formula, functional, remark, work of separation [J/m²]
2L-CdC4O2H4Br2, ML-r²SCAN+rVV10, this method failed a lab check, 0.246
2L-GaGeSe3, ML-r²SCAN+rVV10, this method failed a lab check, 0.260
2L-HfTiTe4, ML-r²SCAN+rVV10, this method failed a lab check, 0.338
bilayer MoGeTe, ML-r²SCAN+rVV10, this method failed a lab check, 0.378
bilayer NbTe2, ML-r²SCAN+rVV10, this method failed a lab check, 0.452
BL Hg2Te5 (SG #15), ML-r²SCAN+rVV10, this method failed a lab check, 0.385
bilayer BiBr3, ML-r²SCAN+rVV10, this method failed a lab check, 0.179
2L-BiSiTe3, ML-r²SCAN+rVV10, this method failed a lab check, 0.272
2L-Cr3S4, ML-r²SCAN+rVV10, this method failed a lab check, 0.366
bilayer Nb3VCl7, ML-r²SCAN+rVV10, this method failed a lab check, 0.246
2L-NbWS4, ML-r²SCAN+rVV10, this method failed a lab check, 0.381
2L-Pb3Sb2Te6, ML-r²SCAN+rVV10, this method failed a lab check, 0.328
2L-CrPSe3, ML-r²SCAN+rVV10, this method failed a lab check, 0.287
2L-AcAgAs2Se6, ML-r²SCAN+rVV10, this method failed a lab check, 0.296
2L-Nb3RhSe8, ML-r²SCAN+rVV10, this method failed a lab check, 0.356
bilayer Ge2TlTe3, ML-r²SCAN+rVV10, this method failed a lab check, 0.361
bilayer Nb2SiTe4, ML-r²SCAN+rVV10, this method failed a lab check, 0.327
2L-FeTeS3, ML-r²SCAN+rVV10, this method failed a lab check, 0.343
bilayer Sb2AsS2, ML-r²SCAN+rVV10, this method failed a lab check, 0.388
bilayer WO3, ML-r²SCAN+rVV10, this method failed a lab check, 0.423
2L-FeCl3, ML-r²SCAN+rVV10, this method failed a lab check, 0.192
bilayer AcCl3, ML-r²SCAN+rVV10, this method failed a lab check, 0.290
2L-InGeTe3, ML-r²SCAN+rVV10, this method failed a lab check, 0.264
2L-TaP2I2, ML-r²SCAN+rVV10, this method failed a lab check, 0.246
bilayer ThNI, ML-r²SCAN+rVV10, this method failed a lab check, 0.277
2L-BiOsSe4, ML-r²SCAN+rVV10, this method failed a lab check, 0.428
2L-Co2PSe2, ML-r²SCAN+rVV10, this method failed a lab check, 0.430
bilayer NbCrSe5, ML-r²SCAN+rVV10, this method failed a lab check, 0.411
2L-Cu3Se2O6Cl2, ML-r²SCAN+rVV10, this method failed a lab check, 0.270
2L-SiBi2, ML-r²SCAN+rVV10, this method failed a lab check, 0.350
2L-CoPtS3, ML-r²SCAN+rVV10, this method failed a lab check, 0.465
2L-PbBi2Te2S2, ML-r²SCAN+rVV10, this method failed a lab check, 0.291